According to ML-r2SCAN+rVV10 with HSE06 band edges, strontium tungstate (101) on barium sulfide (100) has a hole barrier from the film into the substrate of -2.43 eV.

At the ML-r2SCAN+rVV10 with HSE06 band edges level, hexagonal boron nitride (0001) on indium nitride (0001)A shows a hole barrier from the film into the substrate of -0.38 eV.

According to ML-r2SCAN+rVV10 with HSE06 band edges, germanium monosulfide (001) on gold(III) oxide (110), lattice match 2 has a hole barrier from the film into the substrate of 0.83 eV.

At the ML-r2SCAN+rVV10 with HSE06 band edges level, Fm-3m NaCl(100) on P-421m AgYTe2(001) shows a hole barrier from the film into the substrate of -3.73 eV.

At the ML-r2SCAN+rVV10 with HSE06 band edges level, magnesium fluoride (100) on tetragonal barium titanate (110) shows a hole barrier from the film into the substrate of -3.29 eV.

According to ML-r2SCAN+rVV10 with HSE06 band edges, Fm-3m SnTe(111) on F-43m ZnTe(111)A, fit 3 has a hole barrier from the film into the substrate of 0.79 eV.

According to ML-r2SCAN+rVV10 with HSE06 band edges, barium telluride (100) on calcium sulfide (100) has a hole barrier from the film into the substrate of 1.00 eV.

According to ML-r2SCAN+rVV10 with HSE06 band edges, silica(100) (P4$_1$2$_1$2) on rhombohedral lanthanum aluminate (01$\bar{1}$2) has a hole barrier from the film into the substrate of -2.08 eV.